Ag (001) deposited on ZrO2-ended cubic perovskite-structured BaZrO₃ (001)
functional: ML-r2SCAN+rVV10
remark: this method failed a lab check
work of separation W_sep: 0.88 J/m²

tetragonal MnNb₉Co₂SiAs₂ in I-4m2
functional: ML-r2SCAN
plasma frequency: 2.02 eV

tetragonal ZnIn₂Se₄ in P4₂/n
functional: ML-r2SCAN+rVV10
G: 14.7 GPa

monoclinic FeSbO₄ in C2/m
functional: ML-r2SCAN+U and HSE06
total (electronic + ionic) dielectric constant: 12.2

amorphous SiO₂/HfO₂ gate stack with 50% Ca–50% Na oxide dipole layer
functional: ML-r2SCAN
remark: a learned potential made the glass; this method failed a lab check; the HfO2 is largely crystalline
Vth shift: -1.264 V

alpha-Al, dilute-limit Sn incorporation
functional: ML-r2SCAN
solution energy E_sol (elemental solute reference): 1.14 eV

Al (111) deposited on Ti-ended 211 MAX-structured Ti₂AlC (0001)
functional: ML-r2SCAN+rVV10
remark: this method failed a lab check
work of separation W_sep: 3.87 J/m²

orthorhombic BaNa₂CdMoSe₆ in Pnma, (0 0 1)-oriented surface
functional: ML-r2SCAN
NH₃ adsorption energy (r2SCAN): -0.76 eV

orthorhombic Ag₂GeTeS₂ in Cmc2₁, neutral missing silver atom, at the Ag-rich extreme
functional: ML-r2SCAN+rVV10
formation enthalpy: 0.55 eV

non-crystalline tantalum barium oxide (Ba/(Ta+Ba) = 0.14)
functional: ML-r2SCAN+rVV10
remark: a learned potential made the glass
material density: 7.33 g/cc

non-crystalline SiTaON (29.2 at.% Si, 5.6 at.% Ta, 50.9 at.% O and 14.3 at.% N)
functional: ML-HSE06
remark: a learned potential made the glass
estimated Eg including tail states: 3.55 eV

orthorhombic Mg₃GaAs₃ in Pnma
functional: ML-r2SCAN
ε∞: 11.3

VTiTe₄ homobilayer
functional: ML-r2SCAN+rVV10
remark: this method failed a lab check
ideal work of separation: 0.361 J/m²

Er3Pt2NiIn3 in P42/mnm
functional: ML-r2SCAN+rVV10
G: 40.5 GPa

α-V₃S (110)/orthorhombic LaScO₃ (100) stack
functional: ML-r2SCAN+rVV10 with HSE06 band edges
remark: this method failed a lab check
Schottky barrier height for electrons: 1.75 eV

hexagonal SrC₁₈ in P-62m, (21-30)-oriented surface
functional: ML-RPBE
OH adsorption energy (RPBE): -1.45 eV

Ca₂In/6H-SiC (0001) stack
functional: ML-r2SCAN with HSE06 band edges
remark: this method failed a lab check
Schottky barrier height for electrons: 0.97 eV

triclinic ZnAuGaS₃ in P1
functional: ML-HSE06
ε∞: 5.97

monoclinic GeS in C2/m, (0 1 0)-oriented surface
functional: ML-r2SCAN+rVV10
IP: 4.99 eV

a-Al₂O₃ with a RuY metal gate
functional: ML-r2SCAN
remark: a learned potential made the glass; this method failed a lab check
effective work function: 3.37 eV

CaHfO3/Ba0.5Sr0.5ZrO3 on KTaO3(001)
functional: an ML model of a dielectric-dependent hybrid + spin-orbit coupling
remark: this method failed a lab check
conduction band step from CaHfO₃ to Ba₀.₅Sr₀.₅ZrO₃: -1.15 eV

Be/SiGe (110) stack
functional: ML-r2SCAN with HSE06 band edges
remark: this method failed a lab check
Schottky barrier height for electrons: 0.52 eV

cubic BSb
functional: ML-HSE06
estimated bandgap energy: 1.40 eV

Sb (0001) deposited on matlockite-structured LaOCl (001)
functional: ML-r2SCAN+rVV10 with HSE06 band edges
Schottky barrier height for electrons: 2.00 eV